Approximate values from a learned model for real and hypothetical materials (not calculations).

Task: estimate the ML-HSE06 + SOC result for the InAlAs (In fraction 0.9375)/AlGaSb (Al fraction 0.25) heterojunction, pseudomorphic on GaAs₀.₅Sb₀.₅(001) (remark: this method failed a lab check).
Answer: valence band offset (In₀.₉₃₇₅Al₀.₀₆₂₅As relative to Al₀.₂₅Ga₀.₇₅Sb) -0.7 eV

Q: What does ML-PBEsol give for CoSn₄Pd (I4/mcm, no. 140)?
A: The modulus of elasticity in shear is 43 GPa.

Q: What does ML-r2SCAN+rVV10 with HSE06 band edges give for single-layer h-BN/TiSe₂ (remark: this method failed a lab check)?
A: The Schottky barrier height for electrons is 4.0 eV.

Task: estimate the ML-HSE06 result for BaHfTa₂O₈ (C2/c, no. 15).
Answer: total (electronic + ionic) dielectric constant 17

Q: What does ML-r2SCAN give for NbWSi (P-62m)?
A: The modulus of elasticity in shear is 127 GPa.

Task: estimate the ML-r2SCAN result for EuDyCuS3 (Pnma).
Answer: modulus of elasticity in shear 39 GPa

Q: What does ML-r2SCAN give for La₃Y₃Pt₂O₁₃ (P1̄, no. 2) (at 300 K)?
A: The isotopically pure lattice thermal conductivity is 5 W/m-K.

Q: What does ML-HSE06 give for Fe₂PdS₆H₂ (P3̄, no. 147)?
A: The estimated VBM–CBM gap is 1.0 eV.

Q: What does ML-r2SCAN on a learned potential's paths give for K vacancy migration in KBaAlMoO₆ (F4̄3m, no. 216) (ion charge: 2, path: the easiest)?
A: The migration barrier is 3.8 eV.

Q: What does ML-HSE06 + SOC give for the In₀.₄₃₇₅Ga₀.₅₆₂₅As₀.₅₆₂₅P₀.₄₃₇₅/In₀.₁₈₇₅Al₀.₇₅Ga₀.₀₆₂₅As₀.₆₈₇₅Sb₀.₃₁₂₅ heterojunction, pseudomorphic on GaAs(001) (remark: this method failed a lab check)?
A: The valence band offset (In₀.₄₃₇₅Ga₀.₅₆₂₅As₀.₅₆₂₅P₀.₄₃₇₅ relative to In₀.₁₈₇₅Al₀.₇₅Ga₀.₀₆₂₅As₀.₆₈₇₅Sb₀.₃₁₂₅) is -0.3 eV.

Q: What does ML-HSE06 give for CaMn(BO₃)₂ (R3̄c, no. 167)?
A: The electronic dielectric constant is 4.0.

Q: What does ML-r2SCAN give for a (010) slab of AgSc₅S₈ (C2/m, no. 12)?
A: The surface energy σ is 0.6 J/m^2.